Sample: Co3Sn2S1.9Se0.1 [R-3m]. Known ML-estimated c lattice parameter: 14.06 ångströms. Sample: Gd0.43Y0.57RuSc [P-62m]. Known ML-estimated c lattice parameter: 10.94 ångströms.